{"compound": "PuMnMg₂O₆", "space_group": "R3", "method": "ML-r2SCAN+U, with HSE06's ε∞", "ε_s": 16.6}
{"compound": "Ti₄CN₃ (0 0 1) surface", "space_group": "P4/mmm", "method": "ML-r2SCAN", "surface energy [J m⁻²]": 1.52}